Estimates, from a fitted model

For each compound: ML-estimated band gap [eV]; ML-estimated bulk modulus B [GPa]; ML-estimated Debye characteristic temperature [kelvins]; ML-estimated total thermal conductivity [W/(m K)]; ML-estimated melting temperature T_m [K]
Ag<sub>3</sub>Sc<sub>3</sub>Ba<sub>2</sub>Cs<sub>6</sub>I<sub>22</sub> 2.67, 13.5, 109, 0.27, 852
Nb<sub>2</sub>Cs<sub>3</sub>ClSe<sub>11</sub> 1.47, 16.3, 146, 0.56, 913
Ce<sub>0.65</sub>Sm<sub>0.35</sub>O<sub>1.8</sub> 3.18, 167, 421, 5.0, 2580
Ba<sub>4</sub>Si<sub>3</sub>S<sub>9</sub>Cl<sub>2</sub> 3.81, 32.3, 233, 0.9, 1346
Ba2SnTe2S2 1.45, 29.1, 170, 0.76, 1297
V<sub>5</sub>Ag<sub>3</sub>S<sub>14</sub> (P31m) 0.58, 55, 263, 1.1, 1095
Cu10Zn2Sm4S13 1.83, 74, 293, 0.9, 1366
Rb<sub>2</sub>TeWO<sub>6</sub> 3.78, 35.9, 229, 1.0, 1066
Zr<sub>0.97</sub>Hf<sub>0.03</sub>Se<sub>2</sub> 1.12, 35.8, 218, 5.4, 1623
GaSiAgTe4 1.47, 31.3, 185, 1.1, 941
Ba<sub>0.25</sub>Ca<sub>0.75</sub>LaTiFeO<sub>6</sub> 2.17, 161, 515, 2.4, 1955
Cs<sub>3</sub>Sb<sub>1.6</sub>Bi<sub>0.4</sub>Cl<sub>9</sub> 2.84, 14.0, 150, 0.33, 889
CoGe<sub>3</sub>P<sub>3</sub> 0.87, 100, 467, 5.4, 1063
CuBrCl 1.84, 14.3, 152, 1.7, 557
BaCuS<sub>0.2</sub>Se<sub>0.8</sub>F 2.92, 60, 261, 1.2, 1384
Sr<sub>0.97</sub>Ca<sub>0.03</sub>O<sub>2</sub> 4.49, 85, 396, 1.9, 1545
YLiCs<sub>2</sub>Br<sub>6</sub> 5.88, 16.9, 154, 0.51, 984
Li<sub>3</sub>Ta<sub>3</sub>B<sub>2</sub>O<sub>12</sub> 4.57, 143, 488, 3.0, 1691
In<sub>2</sub>CaSr<sub>2</sub>O<sub>6</sub> 3.78, 111, 373, 2.5, 1898
Mo0.95Fe0.05S2 1.75, 55, 317, 57, 1531
NbKSO<sub>6</sub> (Fd-3m) 3.67, 40.4, 353, 1.9, 1165
Pd<sub>3</sub>S<sub>4</sub> 0.82, 64, 252, 8, 1103
B<sub>0.15</sub>Ga<sub>0.85</sub>N 3.68, 211, 654, 14, 1937
NbAg<sub>3</sub>Se<sub>0.8</sub>S<sub>3.2</sub> 2.26, 27.2, 181, 0.73, 1133